None of the values below was calculated or measured; each is a machine-learned estimate of what the named method would yield. Some random noise has been added.

For a system consisting of a pair made of Be replacing Ga and a Ta interstitial defect in zinc blende GaP (F4̄3m, No. 216), the ML-predicted HSE06 hybrid DFT binding energy (positive if they attract) (between neutral defects) is 1.8 eV.
ML-predicted r2SCAN meta-GGA relaxed work of separation (impurity left on the energetically preferred surface) for an interface holding chlorine at 0.42 monolayer coverage between Ta(110) and TiN(001) (remark: not checked against measurements): 0.1 J/m2.
Note that the ML-predicted HSE06 hybrid DFT total neutral-cluster binding energy for a complex of one vacancy and one Ga and two Be on adjoining lattice sites in Ge is 1.77 eV.
The ML-predicted r2SCAN meta-GGA value of the segregation energy per dopant atom for a-Sc₀.₆La₀.₄O₁.₅ on Si(001) with one hafnium atom in an interstitial position at the interface (remark: an idealized interface; a learned potential made the glass) is about -5.5 eV.
Property: association energy (positive if bound) for neutral pair from neutral constituents; system: Re on Mo's site next to interstitial Cu in 2H-MoS2 (P63/mmc); ML-predicted HSE06 hybrid DFT value: 0.9 eV.
Property: segregation energy per dopant atom; system: vanadium at an interstitial site at the interface of a-SiO₁.₂₂N₀.₅₂ on Si(001) (remark: an idealized interface; a learned potential made the glass); ML-predicted r2SCAN meta-GGA value: 0.1 eV.
In the case of the Znᵢ-Se_N complex in GaN, the binding energy (positive if they attract) (between neutral defects) from ML-predicted HSE06 hybrid DFT is 0.2 eV.
With exchange and correlation described by ML-predicted r2SCAN meta-GGA, the dopant segregation energy (best interface site relative to the semiconductor interior, negative if the interface is preferred) for one hafnium atom in an interstitial position at the interface between a-HfO₂ and Si(001) (remark: an idealized interface; a learned potential made the glass) is -2.5 eV.
Based on ML-predicted r2SCAN+rVV10, the work of adhesion (energy per area to part the interface into relaxed surfaces, leaving the impurity where the energy is lower) for Pd₂Si(10-11) coated with W(110), with a sheet density of 9.4e14 nitrogen atoms per cm² at the boundary (remark: this method has passed no lab check, and failed one on pairs that react) is estimated at 1.9 J/m2.
Note that the ML-predicted HSE06 hybrid DFT binding energy Eb (neutral pair from neutral constituents, positive = bound) for a Na_Hf-Pd_i pair in ferroelectric orthorhombic HfO2 is 6.5 eV.
With ML-predicted r2SCAN+rVV10, the separation energy per unit area (after relaxation, impurity kept on the side that minimizes the energy) for Ta-terminated tungsten carbide-structured TaN(0001) coated with Cr(110), with 10.1 atoms/nm² of carbon at the boundary (remark: this method has passed no lab check, and failed one on pairs that react) is about 5.3 J/m2.
In this work, the segregation energy (best interface site versus semiconductor bulk, negative values favour pile-up) for a single carbon interstitial at the plane of contact between V₅Si₃ and SiGe(001) (remark: an idealized interface) at the ML-predicted r2SCAN meta-GGA level is about -3.17 eV.
The relaxed interfacial work of separation for a layer of Pb(111) on a substrate of V-terminated V₂AlC(0001) with fluorine at a dose of 8.6e14 cm^-2 sandwiched between them (remark: not checked against measurements), according to ML-predicted r2SCAN meta-GGA, is about 0.60 J/m2.
The ML-predicted r2SCAN meta-GGA value of the segregation energy per dopant atom for a single zinc atom replacing Si placed at the Mo-on-Si(001) interface (remark: an idealized interface) is -1.97 eV.
The ML-predicted HSE06 hybrid DFT value of the pairing energy (positive means attraction) for neutral defects for Ba on Si's site next to interstitial Sc in zinc-blende SiGe (F-43m, an ordered alloy) is about 2.7 eV.
For reference, the ML-predicted HSE06 hybrid DFT binding energy (positive if they attract) (between neutral defects) for the N(i)–Ru(Ge) complex in Ge is 1.5 eV.
Question: For the complex formed when interstitial zirconium joins a vacancy whose nearest neighbours include four S in Ge (remark: all defects neutral), what is the stepwise interstitial binding energy in ML-predicted HSE06 hybrid DFT? Answer: 3.0 eV.
Turning to the Ca_C–Sᵢ center in C (carbon) (Fd-3m), the ML-predicted HSE06 hybrid DFT E_b for neutral defects (> 0 is attractive) amounts to 4.7 eV.
